Surrogate-model predictions

According to ML-HSE06, the Al_Zr-Fe_i pair in baddeleyite (ZrO2) has a pair binding energy (Al_Zr(0) + Fe_i(+3) → Al_Zr–Fe_i(+3)) of 1.17 eV. At the ML-predicted HSE06 level, the C vacancy as a nearest neighbour of Au at a site normally held by C in 4H-SiC shows an energy lowering upon pairing, Au_C(0) + v_C(+2) → Au_C–v_C(+2) of 1.99 eV. According to ML-estimated HSE06, the nearest-neighbour pair of an extra O atom between lattice sites and Co at an interstitial site in β-Ga2O3 has a charge-conserving binding energy for Co_i(+2) + O_i(+1) → Co_i–O_i(+3) of -0.59 eV. According to ML-predicted HSE06, a single Mo vacancy and a single N atom replacing S on neighbouring sites in 2H-MoS2 has a binding energy at E_F = the valence band's top of 0.45 eV. At the ML-HSE06 level, the Ga_Si-Pd_Si complex in silicon shows a stabilization energy of the pair in Ga_Si(-1) + Pd_Si(0) → Ga_Si–Pd_Si(-1) of 0.38 eV. At the estimated HSE06 level, Sr at a Ti site beside C in place of one Ti atom in rutile (TiO2) shows a binding energy (Fermi level at the host's own trapped hole's level) of 0.94 eV. At the ML-HSE06 level, the 1NN complex of a single Sc atom replacing Ge with one P atom in place of a host Ge atom in tetragonal GeO2 shows a binding energy (positive if they attract) (P_Ge(+1) + Sc_Ge(0) → P_Ge–Sc_Ge(+1)) of 0.57 eV. According to ML-estimated HSE06, Lu on the In sublattice adjacent to one C atom in place of a host P atom in zinc-blende InP has a binding energy associated with C_P(-1) + Lu_In(0) → C_P–Lu_In(-1) of 0.03 eV. According to ML-HSE06, Ga on Al's site next to N on O's site in θ-Al2O3 has a complex binding energy, Ga_Al(0) + N_O(+1) → Ga_Al–N_O(+1) of 0.02 eV. At the estimated HSE06 level, the Mo_Hf-W_Hf complex in monoclinic HfO2 shows an association energy for Mo_Hf(-1) + W_Hf(0) → Mo_Hf–W_Hf(-1) of 0.11 eV. According to surrogate HSE06, the Ga_N-Zn_Al pair in w-AlN has a binding energy (attraction positive) for Ga_N(-2) + Zn_Al(-1) → Ga_N–Zn_Al(-3) of -0.92 eV. At the ML-HSE06 level, the nearest-neighbour configuration of a single Hf atom replacing La and the Ga-on-La substitution in hexagonal La2O3 (space group P-3m1) shows an energy lowering upon pairing, Ga_La(+1) + Hf_La(+1) → Ga_La–Hf_La(+2) of 0.16 eV. At the surrogate HSE06 level, the Zr vacancy beside an Y_Hf substitution in Hf0.5Zr0.5O2 in hafnia's polar orthorhombic form, with Hf and Zr in alternate (001) planes shows a fixed-charge binding energy for Y_Hf(-1) + v_Zr(-1) → Y_Hf–v_Zr(-2) of 0.18 eV. According to ML-estimated HSE06, the 1NN complex of substitutional Zn on the Ge site with an empty Si lattice site in SiGe, ordered as zinc blende (the real alloy is random) has a binding energy (Fermi level at mid-gap) of 0.73 eV. According to ML-HSE06, the 1NN complex of one B atom in place of a host Sn atom with a vacancy left by a missing Sn atom in litharge-type SnO has a binding energy of the complex formed via B_Sn(+1) + v_Sn(-2) → B_Sn–v_Sn(-1) of 1.05 eV. At the ML-predicted HSE06 level, one Ge atom in place of a host Sr atom and substitutional Sc on the Sr site on neighbouring sites in tetragonal SrTiO3 shows a binding energy with pair and constituents neutral of 0.08 eV. At the ML-estimated HSE06 level, a Cu_i interstitial paired with interstitial fluorine in quartz (SiO2) (space group P3221) shows a binding energy, neutral complex from neutral partners of 5.87 eV. At the ML-estimated HSE06 level, one Mo atom in place of a host In atom immediately neighbouring a single Be atom replacing In in bixbyite In2O3 shows a pair binding energy for a Fermi level at the conduction band's bottom of 0.75 eV. At the ML-HSE06 level, the Sb_Si-Zn_Si complex in zircon, ZrSiO4 shows a pair binding energy for a Fermi level at the valence band's top of -0.1 eV. At the estimated HSE06 level, the V_O-Fe_i complex in ceria (CeO2) (space group Fm-3m) shows a binding energy (positive if they attract) (v_O(0) + Fe_i(+1) → v_O–Fe_i(+1)) of 0.95 eV. At the estimated HSE06 level, a vacancy of N next to interstitial Co in BN (space group F-43m) shows an energy gain upon v_N(-1) + Co_i(+1) → v_N–Co_i(0) of 4.58 eV. At the surrogate HSE06 level, a defect pair of a substitutional Ga atom and a vanadium interstitial defect in diamond-cubic Ge (space group Fd-3m, #227) shows a binding energy E_b for neutral defects (energy released on pairing) of 1.18 eV. According to ML-HSE06, substitutional Al on the Zn site paired with C on the S sublattice at nearest-neighbour distance in zinc-blende ZnS has an energy gain upon Al_Zn(+1) + C_S(-1) → Al_Zn–C_S(0) of 0.92 eV. According to ML-HSE06, Hf on the Cd sublattice adjacent to one Cl atom in place of a host Te atom in zinc-blende CdTe has a binding energy for Cl_Te(+1) + Hf_Cd(0) → Cl_Te–Hf_Cd(+1) of 0.44 eV.